## YbNiZn (P-62m)
ML-DFT-r2SCAN results
elastic constant (C11): 121 GPa

## Ba6SrMg5 (Immm)
ML-DFT-r2SCAN results
elastic constant (C11): 26 GPa

## caesium niobate (Pbcm)
ML-DFT-r2SCAN results
elastic constant (C11): 44 GPa

## CsDyNiWO6 (P21)
ML-r2SCAN+U and HSE06 results
elastic constant (C11): 190 GPa